Machine-learning estimates, not calculations

Cmcm CaAg(010) on P-3m1 SrMg2Sb2(0001); ML-estimated r2SCAN+rVV10 (remark: this method failed a lab check: work of separation); interfacial work of separation 1.03 J m⁻²
Sc (0001)/NbB (111) interface; ML-estimated r2SCAN+rVV10 (remark: this method has passed no lab check, and failed one on pairs that react); interfacial work of separation 3.95 J m⁻²
P42/mnm TaO2(100) on I41/amd TiO2(101); ML-estimated r2SCAN+rVV10 (remark: this method failed a lab check: work of separation); interfacial work of separation 1.59 J m⁻²
cubic HoTl (100) covered by trigonal Ta2C (0001); ML-estimated r2SCAN+rVV10; interfacial work of separation 3.43 J m⁻²
trigonal Ni2In3 (10-10) covered by cubic HfB12 (111); ML-estimated r2SCAN+rVV10; interfacial work of separation 3.28 J m⁻²
cubic BaZrO3 (100) covered by PbFCl-type LaSF (001); ML-estimated r2SCAN+rVV10; interfacial work of separation 1.08 J m⁻²
R-3m AgScO2(01-12) on P63mc BeO(11-20); ML-estimated r2SCAN+rVV10; interfacial work of separation 1.72 J m⁻²
P63/mmc Cd(10-10) on Fm-3m K2O(111); ML-estimated r2SCAN+rVV10 (remark: this method failed a lab check: work of separation); interfacial work of separation 0.48 J m⁻²